Machine-learning estimates, not calculations

{"compound": "SrAl4O7(110) deposited on ThCu2P2(0001)", "method": "ML-predicted r2SCAN+rVV10", "work of separation [J m⁻²]": 1.02}
{"compound": "I4/mcm Hf2Ge(112) on P-3m1 Ti2O(01-11)", "method": "ML-predicted r2SCAN+rVV10", "work of separation [J m⁻²]": 3.05}
{"compound": "P6222 NbSi2(10-10) on Cmme Pb2OClF(111)", "method": "ML-predicted r2SCAN+rVV10", "remark": "this method failed a lab check: work of separation", "work of separation [J m⁻²]": 1.35}
{"compound": "Pm-3m TiIr3(100) on P42/ncm AuI(001)", "method": "ML-predicted r2SCAN+rVV10", "remark": "this method failed a lab check: work of separation", "work of separation [J m⁻²]": 1.34}
{"compound": "Cmce Ga(001) on Fm-3m Co2FeSi(111)", "method": "ML-predicted r2SCAN+rVV10", "work of separation [J m⁻²]": 3.62}
{"compound": "P6/mmm CoSn(10-10) on R-3 MgTiO3(01-12)", "method": "ML-predicted r2SCAN+rVV10", "remark": "this method failed a lab check: work of separation", "work of separation [J m⁻²]": 1.36}
{"compound": "V(110) deposited on V2O5(001)", "method": "ML-predicted r2SCAN+rVV10", "remark": "this method failed a lab check: work of separation", "work of separation [J m⁻²]": 4.63}
{"compound": "P63/mmc Nb4AlC3(0001) on Fm-3m Ir(100)", "method": "ML-predicted r2SCAN+rVV10", "work of separation [J m⁻²]": 6.66}
{"compound": "Si(110) deposited on BiO2(100)", "method": "ML-predicted r2SCAN+rVV10", "work of separation [J m⁻²]": 3.77}
{"compound": "TiN(001)/fluorite-type BaF2(111)", "method": "ML-predicted r2SCAN+rVV10", "remark": "this method failed a lab check: a work of adhesion's change between two substrates", "work of separation [J m⁻²]": 0.64}
{"compound": "Ta2N(11-2-1) deposited on Nb3B2(111)", "method": "ML-predicted r2SCAN+rVV10", "work of separation [J m⁻²]": 5.07}
{"compound": "Pm-3m MgAu(100) on P213 PdGa(110)", "method": "ML-predicted r2SCAN+rVV10", "work of separation [J m⁻²]": 2.59}